Estimates from a network trained on simulations for possibly hypothetical materials.

According to ML-r2SCAN, hexagonal Ni3SnV4 [P6_3/mmc] has a sunlight absorbed by an opaque piece of 41.1 %.
According to ML-r2SCAN, tetragonal SnZn2Ru4Ti [P4/mmm] has a sunlight absorbed by an opaque piece of 41.6 %.
According to ML-r2SCAN, hexagonal AuCu6Ge2 [P-62m] has a sunlight absorbed by an opaque piece of 29.1 %.
According to ML-r2SCAN, Ac3NbRh2 [P4/mmm] has a sunlight absorbed by an opaque piece of 40.2 %.
At the ML-r2SCAN level, monoclinic Hf3ScY2N6 [C2/m] shows a sunlight absorbed by an opaque piece of 24.5 %.
According to ML-r2SCAN, orthorhombic Cu3Ga2Zn3 [Cmcm] has a sunlight absorbed by an opaque piece of 23.4 %.
According to ML-r2SCAN, Cu4Ag5Ga [C2/m] has a sunlight absorbed by an opaque piece of 18.0 %.
According to ML-r2SCAN, tetragonal Ir3YZr2Si4 [P-4m2] has a sunlight absorbed by an opaque piece of 46.6 %.
At the ML-r2SCAN+rVV10 level, monoclinic AgInV4Nb2Te12 [Pm] shows a sunlight absorbed by an opaque piece of 61.4 %.
According to ML-r2SCAN, cubic Au7Sc [Fm-3m] has a sunlight absorbed by an opaque piece of 31.5 %.
At the ML-r2SCAN level, tetragonal Al3Pd12Ta [P4/mmm] shows a sunlight absorbed by an opaque piece of 39.1 %.
At the ML-r2SCAN level, monoclinic Li5SiSb4 [Cm] shows a sunlight absorbed by an opaque piece of 51.3 %.
According to ML-r2SCAN, SrMg6Ag6 [Immm] has a sunlight absorbed by an opaque piece of 15.3 %.
According to ML-r2SCAN, monoclinic Zn2Ag5La4 [P2/m] has a sunlight absorbed by an opaque piece of 35.2 %.
At the ML-r2SCAN level, tetragonal InRh2Cr [P4/mmm] shows a sunlight absorbed by an opaque piece of 40.0 %.
According to ML-r2SCAN, rhombohedral AlLi6Sr [R-3m] has a sunlight absorbed by an opaque piece of 26.9 %.